1. orthorhombic Sr3AlSb3 (Cmce), Mo(Sb): ML-r2SCAN+rVV10 with HSE06 band edges (remark: further charges may be stable) (+1/0) level relative to the valence band maximum 0.24 eV
2. orthorhombic Nd2Rh2In (Immm), (123) slab: ML-DFT-r2SCAN WF 3.42 eV
3. cubic MnCo2O4 (Fd-3m), T = 300 K: ML-r2SCAN+U lattice contribution to thermal conductivity in the isotopically pure limit 48 W/(m·K)
4. non-crystalline Te0.36As0.26Ga0.19Ge0.13Se0.06: an ML model of a learned potential density 5.05 g cm⁻³
5. tetragonal TlCuTe (P4/nmm): ML-r2SCAN+rVV10 estimated band gap 0.17 eV
6. a-P36Co35Zr17B12: ML-DFT-r2SCAN (remark: a learned potential made the glass; the modulus is about 15% above a fully relaxed glass's) modulus of elasticity 159 GPa
7. TaGeSbF14 (P3m1): ML-r2SCAN+rVV10 bulk modulus B 19.5 GPa
8. trigonal AgScTe2 (P3m1), Vac(Ag)^{×}, Ag-rich growth conditions: ML-r2SCAN+rVV10 ΔE_f -0.02 eV
9. tetragonal ordered Hf0.5Ti0.5Pd (I4/mmm): ML-DFT-r2SCAN plasma energy ħω_p 3.99 eV
10. rhombohedral RbRhSe2 (R-3m): ML-r2SCAN+rVV10 (remark: without LO-TO splitting) highest-frequency Γ mode without LO–TO splitting 234 cm^-1
11. tetragonal Ag4SiO4 (P42/n), N(O): ML-r2SCAN with HSE06 band edges (remark: further charges may be stable) (0/-1) level relative to the valence band maximum 1.24 eV
12. orthorhombic SrBi2S4 (Cmcm): ML-DFT-HSE06 estimated band gap 1.51 eV
13. monoclinic C6H10ClN3 (C2/c): ML-DFT-HSE06 estimated band gap 4.81 eV
14. PdZn on ZnSe(110): ML-r2SCAN with HSE06 band edges (remark: this method failed a lab check) Φ_Bn 1.01 eV
15. hexagonal CaAgP(0001)/rhombohedral BaTiO3(11-20) heterointerface: ML-r2SCAN+rVV10 with HSE06 band edges valence band offset E_v(CaAgP) − E_v(BaTiO3) 3.80 eV
16. orthorhombic ordered Cd0.4Zn0.6O (Pmn21), Al(Zn): ML-r2SCAN with HSE06 band edges (remark: further charges may be stable) (+1/0) level relative to the valence band maximum 1.59 eV
17. orthorhombic GeSi2N2 (Cmc21), (130) slab: ML-DFT-r2SCAN surface formation energy 1.75 J m-2
18. non-crystalline Ga0.59Ge0.31Te0.1: ML-DFT-r2SCAN (remark: a learned potential made the glass) static dielectric constant ε_0 21.7
19. fcc Cu, dilute Al solute: ML-DFT-r2SCAN enthalpy of solution from the pure element -0.76 eV
20. cubic Sm3Pd3Bi4 (I-43d): ML-r2SCAN+rVV10 formation enthalpy -0.88 eV atom⁻¹
21. amorphous Si66Al21Y13 oxynitride with 6% N: ML-DFT-r2SCAN (remark: a learned potential made the glass) ΔE_f -2.93 eV atom⁻¹
22. trigonal BeF2(10-10)/cubic BaSnO3(110) heterointerface: ML-r2SCAN+rVV10 with HSE06 band edges valence band offset E_v(BeF2) − E_v(BaSnO3) -3.60 eV
23. orthorhombic La2PtRhAl4 (Amm2): ML-DFT-r2SCAN modulus of rigidity (G) 40.1 GPa
24. MgSTe (Te content 12.5%)–SiSn (Sn content 3.125%) heterointerface on a (110) Ge substrate: ML-HSE06 + SOC (remark: this method failed a lab check) valence band offset E_v(MgS0.875Te0.125) − E_v(Si0.96875Sn0.03125) -1.67 eV